Neural-network predictions for possibly hypothetical materials (not simulated directly).

ML-DFT-r2SCAN gives La<sub>2</sub>CoSe<sub>4</sub>O<sub>12</sub> in No. 14 a F<sub>vib</sub>(1000 K) of -261 meV/atom. ML-r²SCAN+U gives MoTeO6 in P2/c a F<sub>vib</sub>(1000 K) of -176 meV/atom. ML-DFT-r2SCAN gives Ni<sub>7</sub>Nb in No. 225 a F<sub>vib</sub>(1000 K) of -340 meV/atom. ML-DFT-r2SCAN gives RuMgNa<sub>2</sub>F<sub>8</sub> in No. 15 a F<sub>vib</sub>(1000 K) of -278 meV/atom. ML-r²SCAN+rVV10 gives Li2AgI3 in Cc a F<sub>vib</sub>(1000 K) of -518 meV/atom. ML-DFT-r2SCAN gives CoNaRbCsC<sub>6</sub>N<sub>6</sub> in No. 2 a F<sub>vib</sub>(1000 K) of -246 meV/atom. ML-DFT-r2SCAN predicts that NbAg<sub>3</sub>Se<sub>2</sub>S<sub>2</sub> in No. 35 has a F<sub>vib</sub>(1000 K) of -446 meV/atom. ML-DFT-r2SCAN predicts that Ni<sub>2</sub>Bi<sub>2</sub>Ge in No. 136 has a F<sub>vib</sub>(1000 K) of -481 meV/atom. ML-DFT-r2SCAN predicts that Ti<sub>3</sub>Zr<sub>9</sub>Hf<sub>12</sub>N<sub>4</sub> in No. 123 has a F<sub>vib</sub>(1000 K) of -387 meV/atom. ML-r²SCAN+rVV10 predicts that SnYb<sub>4</sub>Se<sub>4</sub> in No. 12 has a F<sub>vib</sub>(1000 K) of -504 meV/atom. ML-DFT-r2SCAN predicts that Sr7Ti8CuRu4O34 in P3 has a F<sub>vib</sub>(1000 K) of -223 meV/atom. ML-DFT-r2SCAN predicts that AgY<sub>3</sub> in No. 221 has a F<sub>vib</sub>(1000 K) of -524 meV/atom. ML-DFT-r2SCAN predicts that Sn<sub>2</sub>Mn<sub>2</sub>Sr in No. 139 has a F<sub>vib</sub>(1000 K) of -468 meV/atom. ML-r²SCAN+rVV10 gives TaRb<sub>3</sub>S<sub>4</sub> in No. 62 a F<sub>vib</sub>(1000 K) of -470 meV/atom. ML-r²SCAN+U predicts that VIn<sub>2</sub>MgO<sub>6</sub> in No. 1 has a F<sub>vib</sub>(1000 K) of -202 meV/atom. ML-DFT-r2SCAN gives double perovskite ReCaSr<sub>2</sub>O<sub>6</sub> a F<sub>vib</sub>(1000 K) of -267 meV/atom. ML-r²SCAN+U predicts that Ti<sub>2</sub>Sb<sub>2</sub>O<sub>7</sub> in No. 227 has a F<sub>vib</sub>(1000 K) of -254 meV/atom. ML-r²SCAN+rVV10 predicts that PdSr<sub>3</sub>S<sub>2</sub> in No. 71 has a F<sub>vib</sub>(1000 K) of -447 meV/atom. ML-DFT-r2SCAN predicts that LiNa<sub>3</sub>P<sub>2</sub>O<sub>7</sub> in No. 166 has a F<sub>vib</sub>(1000 K) of -192 meV/atom. ML-DFT-r2SCAN gives MoNbRa<sub>2</sub>O<sub>6</sub> in No. 225 a F<sub>vib</sub>(1000 K) of -270 meV/atom. ML-DFT-r2SCAN gives TiAlScO<sub>5</sub> in No. 166 a F<sub>vib</sub>(1000 K) of -165 meV/atom. ML-DFT-r2SCAN predicts that PbS<sub>2</sub> in No. 12 has a F<sub>vib</sub>(1000 K) of -462 meV/atom. ML-r²SCAN+rVV10 predicts that ErMo6Se8 in R-3 has a F<sub>vib</sub>(1000 K) of -384 meV/atom. ML-DFT-r2SCAN predicts that KSc4B4O2N in P-3m1 has a F<sub>vib</sub>(1000 K) of -165 meV/atom. ML-r²SCAN+U predicts that Ti<sub>2</sub>InF<sub>8</sub> in No. 71 has a F<sub>vib</sub>(1000 K) of -319 meV/atom. ML-DFT-r2SCAN predicts that double perovskite MoYBa<sub>2</sub>O<sub>6</sub> has a F<sub>vib</sub>(1000 K) of -293 meV/atom. ML-DFT-r2SCAN predicts that Sn<sub>2</sub>Ba<sub>4</sub>B<sub>28</sub>C<sub>3</sub> in No. 11 has a F<sub>vib</sub>(1000 K) of -87 meV/atom. ML-DFT-r2SCAN gives OsBaO<sub>3</sub> in No. 194 a F<sub>vib</sub>(1000 K) of -287 meV/atom. ML-DFT-r2SCAN predicts that W<sub>2</sub>O<sub>11</sub>P<sub>2</sub> in No. 62 has a F<sub>vib</sub>(1000 K) of -158 meV/atom. ML-DFT-r2SCAN predicts that PtRbIO<sub>6</sub> in No. 149 has a F<sub>vib</sub>(1000 K) of -231 meV/atom. ML-DFT-r2SCAN predicts that ZnNi<sub>3</sub> in No. 123 has a F<sub>vib</sub>(1000 K) of -339 meV/atom. ML-DFT-r2SCAN gives MgZnCdAsO4F3 in P21/c a F<sub>vib</sub>(1000 K) of -235 meV/atom.